# Surrogate-model predictions (not first-principles results)

(Mo,Al)O_x-inserted amorphous SiO2/HfO2 (inserted cations: 75% Mo, 25% Al); ML-DFT (r2SCAN) (remark: a learned potential made the glass; this method failed a lab check; the HfO2 is largely crystalline); threshold shift: -0.076 V
GaPO4(01−12)/Au(001) interface; ML-r2SCAN+rVV10 (remark: this method failed a lab check); work of separation: 0.59 J/m²
SrAl2As2 (strontium aluminum arsenide) (space group R-3m); ML-r2SCAN+rVV10; shear modulus: 42.9 GPa
La-Al-Zn compound La2Al6Zn (space group Pbca), (102) facet; ML-DFT (r2SCAN); adsorption energy of H by r2SCAN: -0.53 eV
Na4C9S9 (space group P-1); ML-DFT (r2SCAN); mean electron effective mass: 2.8 m_e
Ag2NbV2S6 (silver niobium vanadium sulfide) (space group P-1); ML-DFT (r2SCAN); shear modulus: 21.7 GPa
MnFeNiW (space group Pmmm); ML-DFT (r2SCAN); plasma frequency: 4.54 eV
YVO4 (yttrium vanadium oxide) (space group I-4); ML-r2SCAN+rVV10; shear modulus: 21.3 GPa
Sr2ZnN2(001)/Si(110) heterojunction, fit 2; ML-r2SCAN+rVV10 with HSE06 band edges; valence offset (film less substrate): 0.10 eV
Li5MgB5 (space group P-6m2), (20-21) surface; ML-DFT (r2SCAN); work function: 2.80 eV
Li2HfWO6 (space group R3), neutral O vacancy, O-rich; ML-DFT (r2SCAN); formation energy: 6.08 eV
Aem2 Bi2TeO5(100) on R3c BiFeO3(11-20); ML-r2SCAN+rVV10 with HSE06 band edges; valence offset (film less substrate): 0.12 eV
glassy Sn0.67Si0.33O2; ML-DFT (r2SCAN) (remark: a learned potential made the glass); static dielectric constant: 10.4
Sn-terminated SrSnO3(010)/Ag(001) interface; ML-r2SCAN+rVV10 (remark: this method failed a lab check); work of separation: 1.27 J/m²
InAs/AlAs0.125Sb0.875 on MgS0.3125Te0.6875(001); ML-HSE06 + spin-orbit coupling (remark: this method failed a lab check); hole barrier from the first layer into the second: -0.12 eV
Ti-V-Rh compound TiV2Rh (space group Immm), single Ti ↔ V site swap, charge: 0; ML-DFT (r2SCAN); energy to exchange two nearby atoms: 0.31 eV